Compound; Space group; Method; Elastic modulus (E) [GPa]
C7H14Br2O3; Pmn2_1, no. 31; ML-r2SCAN+rVV10; 13.1
CsCu2Se3; C2/m, no. 12; ML-r2SCAN+rVV10; 26.7
La3Mg12FeIr2; F-43m, no. 216; ML-r2SCAN meta-GGA; 65
Sr3Pr6Sc4Co2O21; C2/c, no. 15; ML-r2SCAN meta-GGA; 207
Hg2In2O5; P4/ncc, no. 130; ML-r2SCAN meta-GGA; 77
RaTiO3; P6_3/mmc, no. 194; ML-r2SCAN+rVV10; 209
Sc6Pd6CuZn16; Fm-3m, no. 225; ML-r2SCAN meta-GGA; 102
MgCdZnO3; Pna2_1, no. 33; ML-r2SCAN+rVV10; 93
GaZn4; R-3m, no. 166; ML-r2SCAN meta-GGA; 50
NaClO3; R3m; ML-r2SCAN meta-GGA; 32.0
O3Pt4In7; C2/m, no. 12; ML-r2SCAN+rVV10; 101
Pd2PoTe; P-6m2, no. 187; ML-r2SCAN meta-GGA; 62
GeI2; R-3m; ML-r2SCAN+rVV10; 24.4
Rb2FeRh3O7; P6_3/mmc, no. 194; ML-r2SCAN+U; 141
ordered Ge0.5Sn0.5; R3m, no. 160; ML-r2SCAN+rVV10; 89
Sr2O(O2); P4/nmm, no. 129; ML-r2SCAN meta-GGA; 107